Estimates for ideal, clean interfaces

compound; method; ideal work of separation [J m-2]
ScGe (010)/ZrTe₃ (001); estimated r2SCAN+rVV10; 1.31